Estimated by a model fitted to DFT

{"formula": "BaPd(010) (Cmcm)/WC(10-10) (P-6m2) interface", "xc": "ML-r2SCAN+rVV10", "work of separation per unit area [J/m^2]": 1.92}
{"formula": "Ta2C(10-10) (P-3m1)/HfO2(010) (Pbca) interface", "xc": "ML-r2SCAN+rVV10", "remark": "this method failed a lab check: work of separation", "work of separation per unit area [J/m^2]": 2.91}
{"formula": "NbRh3(110) (Pm-3m)/Ru2Si(010) (Pnma) interface", "xc": "ML-r2SCAN+rVV10", "work of separation per unit area [J/m^2]": 4.55}
{"formula": "RbHgF3(110) (Pm-3m)/BeO(11-20) (P6_3mc) interface", "xc": "ML-r2SCAN+rVV10", "work of separation per unit area [J/m^2]": 1.15}